Surrogate-model predictions for materials that may not exist

Within ML-DFT (r2SCAN), Sr4Hf3Ag (Pm) is found to have a rms Fermi velocity of 2.26 ×10⁵ m/s.